Rough figures, taken from calculations and perturbed at random.

When Mg in place of Ge or Si at the interface of Si on Si0.75Ge0.25(001) (1.66×10¹⁴ per cm²) (remark: the alloy is an ordered stand-in) is treated with approximate HSE, the impurity segregation energy (interface minus bulk Si₀.₇₅Ge₀.₂₅) is -0.04 eV.
The approximate r²SCAN result for the impurity segregation energy (interface minus bulk GaN) of As in place of N at the interface of Al0.25Ga0.75N on GaN(0001) (0.71×10¹⁴ per cm²) is -0.06 eV.
The impurity segregation energy (interface minus bulk Si₀.₅Ge₀.₅) for interfacial Br_i in Si₀.₅Ge₀.₅/Si(111) (1.95×10¹⁴ cm⁻²) (remark: another sort of site lies lower; the alloy is an ordered stand-in), according to approximate r²SCAN, is about 0.0 eV.
The impurity segregation energy (interface minus bulk GaAs) that approximate r²SCAN assigns to Al in place of Ga or In at the interface of In0.25Ga0.75As on GaAs(001) (1.56×10¹⁴ per cm²) is -0.03 eV.
Using approximate HSE, we find that the impurity segregation energy (interface minus bulk InP) for the Zn-for-Al or Zn-for-In substitution at the heterointerface of In₀.₅Al₀.₅As on (001)-oriented InP (1.43×10¹⁴ cm⁻²) is -0.06 eV.
For substitutional Zn on the Al, Ga or In site at the In₀.₅Al₀.₅As/In₀.₅Ga₀.₅As(001) heterointerface (0.72×10¹⁴ cm⁻²), the impurity segregation energy (interface minus bulk In₀.₅Al₀.₅As) at the approximate r²SCAN level of theory is -0.19 eV.
With approximate r²SCAN, the energy of segregation from the silicon interior to the interface for Bi in place of Ge or Si at the interface of Si0.5Ge0.5 on Si(001) (1.69×10¹⁴ per cm²) (remark: the alloy is an ordered stand-in) is -0.05 eV.
The table lists the approximate HSE energy of segregation from the silicon interior to the interface for interfacial Cu_i in Si₀.₅Ge₀.₅/Si(111) (1.95×10¹⁴ cm⁻²) (remark: another sort of site lies lower; the alloy is an ordered stand-in) as -0.03 eV.
Using approximate HSE, we find that the impurity segregation energy (interface minus bulk Si₀.₅Ge₀.₅) for interfacial H_i in Si₀.₅Ge₀.₅/Si(001) (1.69×10¹⁴ cm⁻²) (remark: the alloy is an ordered stand-in) is about -0.1 eV.
As for the Cl interstitial at the interface between the Ge layer and the underlying Si₀.₂₅Ge₀.₇₅(001) (1.59×10¹⁴ cm⁻²) (remark: another sort of site lies lower; the alloy is an ordered stand-in), the energy of segregation from the germanium interior to the interface with approximate HSE comes out at about -0.19 eV.
For the Si₀.₇₅Ge₀.₂₅/Si(001) heterojunction with Be on an interfacial Ge or Si site (0.84×10¹⁴ cm⁻²) (remark: the alloy is an ordered stand-in), the approximate r²SCAN energy of segregation from the silicon interior to the interface is about -0.28 eV.
The predicted energy of segregation from the germanium interior to the interface for B in place of Ge or Si at the interface of Ge on Si0.25Ge0.75(001) (1.59×10¹⁴ per cm²) (remark: the alloy is an ordered stand-in), using approximate HSE, is about 0.04 eV.
Approximate HSE | In₀.₅Al₀.₅As on InP(001) with F incorporated interstitially at the interface (1.43×10¹⁴ cm⁻²) | impurity segregation energy (interface minus bulk In₀.₅Al₀.₅As) | -0.04 eV
The energy of segregation from the silicon interior to the interface obtained with approximate HSE for substitutional As on the Si site at the GaP/Si(001) interface (1.69×10¹⁴ cm⁻²) is -0.14 eV.
In the approximate HSE description of In in place of Ge or Si at the interface of Ge on Si0.25Ge0.75(001) (1.59×10¹⁴ per cm²) (remark: the alloy is an ordered stand-in), the energy of segregation from the germanium interior to the interface is about -0.02 eV.
Next is Cl as an interstitial at the interface of Ge on Si0.25Ge0.75(001) (0.79×10¹⁴ per cm²) (remark: another sort of site lies lower; the alloy is an ordered stand-in), where approximate r²SCAN puts the impurity segregation energy (interface minus bulk Si₀.₂₅Ge₀.₇₅) at about 0.14 eV.
